Y$_3$NiAg$_2$ in P$\bar{3}$m1, No. 164; ML-r2SCAN; elastic stiffness C44 29.6 GPa
RuICl$_2$ in P4mm, No. 99; ML-r²SCAN+rVV10; elastic stiffness C44 5.8 GPa
Ta$_2$InN in P4mm, No. 99; ML-r2SCAN; elastic stiffness C44 63.9 GPa
Ba$_{14}$Ge$_{19}$ in R$\bar{3}$c, No. 167; ML-r2SCAN; elastic stiffness C44 22.5 GPa
ScTa$_{12}$Zn$_3$ in P4/mmm, No. 123; ML-r2SCAN; elastic stiffness C44 73.8 GPa
ordered MgTe$_{0.25}$Se$_{0.375}$S$_{0.375}$ in P2$_1$, No. 4; ML-r²SCAN+rVV10; elastic stiffness C44 17.6 GPa
Hf$_4$PdGe$_5$ in R$\bar{3}$m, No. 166; ML-r2SCAN; elastic stiffness C44 61.0 GPa
SrNi2(SO4)3 in P63/m; ML-r2SCAN; elastic stiffness C44 44.9 GPa
RbCuAuS$_3$ in Cmcm, No. 63; ML-r2SCAN; elastic stiffness C44 9.8 GPa
Mg$_2$ZnH$_6$W$_2$S$_4$O$_{24}$ in P2$_1$/c, No. 14; ML-r2SCAN; elastic stiffness C44 31.8 GPa
Ra$_5$OTe$_4$ in I4, No. 79; ML-r²SCAN+rVV10; elastic stiffness C44 12.5 GPa
Dy$_{12}$Ti$_2$P$_3$N in P2/m, No. 10; ML-r²SCAN+rVV10; elastic stiffness C44 46.3 GPa